Machine-learning estimates (not calculations).

With ML-r2SCAN+rVV10, we obtain for Ba3SnS4 (R3m, #160) (calculated at 300 K) a lattice thermal conductivity without isotope scattering of 1.61 W/(m·K). With ML-r²SCAN, we obtain for ZnMoN2 (P63/mmc, #194) an isotope-pure κph at T = 300 K, averaged over directions (BTE, r2SCAN) of 15.3 W/(m·K). With ML-r2SCAN+rVV10, we obtain for Ba2HfTiCu4S8 (P-1, #2) an isotope-pure κph at T = 300 K, averaged over directions (BTE, r2SCAN) of 1.11 W/(m·K). With ML-r2SCAN+rVV10, we obtain for BaTe2S (P-421m) (at 300 K) a lattice thermal conductivity without isotope scattering of 0.95 W/(m·K).